Estimates, from a fitted model

# ML-estimated atomic volume [Å³]; ML-estimated Debye temperature Θ_D [K]; ML-estimated enthalpy of formation from the elements [eV per atom]; ML-estimated bulk modulus [GPa]; ML-estimated shear modulus [GPa]
Rb0.9Cs0.1Ga3 = 25.7 231 -0.25 34.4 20
Fe2Si3PbO9 = 12.36 437 -2.44 91 45
NaTbO2 = 14.04 430 -3.08 95 58
Te2H42C18I9N3 = 13.82 177 -0.10 10.0 4.7
Ba4CoN3O = 22.7 203 -1.18 47.8 20
Y2Cr2AgRu2O5 = 13.13 367 -2.00 142 64
Zr3Co4Ge6 = 14.97 421 -0.65 158 90
DyCoC6F6O4 = 15.74 239 -1.67 17.0 10
Sr3Zn4SbS6O = 21.7 282 -1.57 57 29
GdZnPS = 21.3 313 -1.45 77 43
MnNi10As3 = 12.03 319 -0.27 169 58
tetragonal Co2Au (No. 140) = 13.17 288 0.10 171 57
Ba7Na2La4Ni2F32 = 15.15 320 -3.85 62 31
CsBePS4 = 25.4 227 -1.02 19.8 12
Ca2Si4Rh5 = 16.03 406 -0.96 153 80
Ce5In3Br = 30.3 181 -0.79 47.5 25